According to ML-r2SCAN, VRaRbSe4 [Pnma] has an estimated band gap of 1.36 eV.

According to ML-r²SCAN+rVV10 with HSE06 band edges, a film of NiGe (101) [Pnma] on AlInAs2 (001) [P-4m2] [zincblende (100)] (remark: this method failed a lab check) has an Ec − EF at the interface of 0.65 eV.